Estimated by a model fitted to DFT

According to ML-r2SCAN+rVV10, Cmcm BaCu4S3(010) grown on Fm-3m BaO(100) has a work of separation W_sep of 0.75 J/m2.
According to ML-r2SCAN+rVV10, Pnma IrSi(011) grown on Fm-3m Rh(111) has a work of separation W_sep of 3.93 J/m2.
According to ML-r2SCAN+rVV10, P63/mmc RhTe(10-11) on I4/mmm SrO2(001) (remark: this method failed a lab check: work of separation) has a work of separation W_sep of 0.5 J/m2.
According to ML-r2SCAN+rVV10, P63/mmc Tm(0001) grown on Cmc21 MoP2(010) has a work of separation W_sep of 3.49 J/m2.
At the ML-r2SCAN+rVV10 level, Pnma Nb2C(100) grown on P63/mmc Ti2AlN(0001) shows a work of separation W_sep of 3.64 J/m2.
According to ML-r2SCAN+rVV10, Im-3m Cr(110) grown on F-43m BeTe(110) (remark: this method failed a lab check: work of separation) has a work of separation W_sep of 1.86 J/m2.
According to ML-r2SCAN+rVV10, P63/mmc Zr(10-11) grown on I-42d CuInSe2(101) (remark: this method failed a lab check: work of separation) has a work of separation W_sep of 2.83 J/m2.
At the ML-r2SCAN+rVV10 level, P63/mmc Sm(0001) grown on Pm-3m ScRh3(111) shows a work of separation W_sep of 3.62 J/m2.
At the ML-r2SCAN+rVV10 level, P21/m Pt6Si5(001) grown on I4/mmm In(110) shows a work of separation W_sep of 2.26 J/m2.
According to ML-r2SCAN+rVV10, P63/mmc PtSn(10-11) grown on P4132 Nb3Al2C(110) has a work of separation W_sep of 3.64 J/m2.
At the ML-r2SCAN+rVV10 level, Fm-3m Ir(110) on P-3m1 ZrSe2(0001) (remark: this method failed a lab check: work of separation) shows a work of separation W_sep of 1.64 J/m2.
According to ML-r2SCAN+rVV10, Pmmn Ag3Sn(001) grown on P63/mmc Ru2B3(10-10) has a work of separation W_sep of 2.5 J/m2.
At the ML-r2SCAN+rVV10 level, Fm-3m Au(111) grown on I4/mmm Ba2ZrS4(001) (remark: this method failed a lab check: work of separation) shows a work of separation W_sep of 0.86 J/m2.
At the ML-r2SCAN+rVV10 level, Fm-3m Pt(110) grown on R-3m RbHoSe2(10-14) (remark: this method failed a lab check: work of separation) shows a work of separation W_sep of 1.7 J/m2.
At the ML-r2SCAN+rVV10 level, Im-3m W(110) grown on Pm-3m YbHg(111) shows a work of separation W_sep of 2.61 J/m2.
At the ML-r2SCAN+rVV10 level, R-3m Bi(0001) grown on P63/mmc TlInS2(0001) (remark: this method failed a lab check: work of separation) shows a work of separation W_sep of 0.28 J/m2.